Neural-network predictions for possibly hypothetical materials (not simulated directly):

Compound & Space group & Case & Theory & Remark & Transition level below conduction band (+1/0) [eV] \\
\hline
mercury sulfide (HgS) & #216 & chlorine incorporated on the sulfur sublattice & ML-r²SCAN+rVV10 with HSE06 band edges & further charges may be stable & 0.00 \\